{"compound": "F8 Mo2 O1", "space_group": "P1", "method": "ML-r²SCAN+U+rVV10", "hole density of states mass [m_e]": 10}
{"compound": "Se2 Sr1", "space_group": "I41/amd", "method": "ML-r²SCAN+rVV10", "hole density of states mass [m_e]": 1.6}